Estimates, from a fitted model

# ML-estimated c-axis lattice constant [Å]
CeFeSnH (space group #129), 7.65
NdMg3H3O6 (space group #176), 5.27
CsZn2ErCl2O3 (space group #155), 27.39
Mg2Dy3N (space group #166), 14.51
As0.53O0.47 (space group R-3m), 12.27
Ce2TeAl3 (space group #194), 9.31
Ti2Hg (space group #139), 11.12
CsICu4.8Co0.2V2O10 (space group #147), 7.89
Ba2DySe6 (space group P42/nmc), 9.28
Cd2SeO (space group #122), 8.72
YbO3 (space group #166), 11.01
SrPt3O2 (space group #191), 4.558
ONi12Co6 (space group #166), 13.07
Ba2Cl2Fe2OSe2 (space group #139), 19.34
AgAsCl6 (space group #148), 16.91
Al3GaTa5 (space group #193), 5.95